Rough figures, taken from calculations and perturbed at random.

Method: approximate r2SCAN; property: segregation energy (from the interior of Si0.5Ge0.5); structure: substitutional B on Ge or Si sites at the Si$_{0.5}$Ge$_{0.5}$/Si(110) interface (1.19×10¹⁴ cm⁻²) (remark: the alloy is an ordered stand-in); value: about 0.05 eV.
Evaluating the transition level above valence band (+2/0) for Hf replacing Ga paired with Ge replacing Ga in β-Ga$_{2}$O$_{3}$ (remark: at or just beyond a band edge in HSE06) with approximate r2SCAN gives 3.11 eV.
At the approximate r2SCAN level, the migration barrier (in all three dimensions) for migration of the Cu interstitial in diamond-cubic C (Fd-3m, no. 227, q=+1) (remark: The lowest form's or the saddle's largest moves, in the smaller cell and then in HSE06, add up to over 0.8 Å, so HSE06's value is less sure) is 0.05 eV.
Density functional theory with approximate r²SCAN (VASP, relaxed, k points: 6) puts the shift of the electron barrier for the P-doped a-Ti$_{0.50}$Si$_{0.50}$/Si contact (sample 17, dopant on Si site 1 in plane 5, with 4 Si neighbors) at -0.9 eV.
Q: What is the approximate HSE06 binding energy (positive if they attract) (between neutral defects) for B on N's site next to interstitial H in h-BN (P63/mmc)? A: about 2.92 eV.
For the hole barrier from the first layer into the second of In0.625Ga0.375As0.6875P0.3125/In0.375Al0.625As on InP(001), approximate HSE06 + SOC yields about 0.0 eV.
The short answer is that the approximate r2SCAN transition level above valence band (+1/0) for a H interstitial defect paired with a vacant S site in molybdenite (MoS$_{2}$) (P6$_{3}$/mmc, no. 194) is -0.4 eV.
Going by approximate HSE06, the binding energy (positive if they attract) (Fermi level at mid-gap) for Mg replacing Al paired with Ge replacing Al in w-AlN should be about 0.82 eV.
The table lists the approximate HSE06 migration barrier (in all three dimensions) for migration of the Cu interstitial in diamond-cubic Si (Fd-3m, no. 227, q=+1) as 0.02 eV.
Approximate HSE06 | N replacing O paired with F replacing O in rhombohedral LaAlO$_{3}$ (R-3c, no. 167) | binding energy (positive if they attract) (between neutral defects) | about 2.96 eV
Next is a H interstitial defect paired with N on the B site in h-BN (remark: the host may rearrange around N_B–H_i(-1)), where approximate HSE06 puts the transition level above valence band (-1/-2) at about 4.89 eV.
Using approximate r²SCAN (Ansatz, on a learned potential's structure, coarse mesh), we find that the segregation energy per defect for a Σ5(210) grain boundary in Cu with S in hole 1 and S for its roomy atom is -1.3 eV.
As for a vacant Zr site paired with F replacing O in zircon (ZrSiO$_{4}$), the lowest energy found relative to the nearest pair (charge -3, 4.55 Å apart) with approximate r2SCAN comes out at about 1.03 eV.
Applied to Fe_Al or Fe_Ga at the Al$_{0.25}$Ga$_{0.75}$N/GaN(0001) interface (2.85×10¹⁴ cm⁻²), approximate r2SCAN gives the energy relative to the main interface site (in place of Ga, in the second atomic layer of Al0.25Ga0.75N) as about 0.03 eV.
